Q: What does ML-r²SCAN with HSE06 band edges give for the N self-interstitial in BeCN2 (R-3m) (remark: further charges may be stable)?
A: The acceptor level (0/−1) above Ev is 1.68 eV.

Task: estimate the ML-DD-RSH-CAM result for Y on the In site in Ca9Nb3In3Au2O22 (P2_1/c) (remark: further charges may be stable).
Answer: acceptor level (0/−1) above Ev 3.76 eV